Output of a DFT surrogate for known or invented materials (not first-principles results).

| Formula | Space group | Theory | Static dielectric constant |
|---|---|---|---|
| Li2RaV4O12 | Fmm2, orthorhombic | ML-r2SCAN meta-GGA | 9.4 |
| ordered Hf0.75Ti0.25O2 | P1, triclinic | ML-r2SCANh | 24.2 |